Rough figures, taken from calculations and perturbed at random

With approximate HSE06, we obtain for fluorine in place of one oxygen atom next to a vacancy on the oxygen site in bixbyite In2O3 (space group Ia-3) a binding energy (attraction positive) for F_O(+1) + v_O(+2) → F_O–v_O(+3) of -0.84 eV.
With approximate HSE06, we obtain for one N atom in place of a host O atom and one La atom in place of a host Hf atom side by side in polar orthorhombic HfO2 (space group Pca21) a binding energy of the pair in charge state +1 of 1.18 eV.
With approximate HSE06, we obtain for an extra Cr atom between lattice sites paired with B at a site normally held by Si at nearest-neighbour distance in silicon a neutral binding energy of 0.98 eV.
Calculations on Ga on the Zn sublattice adjacent to the Si_Ga substitutional defect in InGaZnO4 (space group P2/m) (an ordered alloy) with approximate HSE06 yield a E_B (neutral) of -0.11 eV.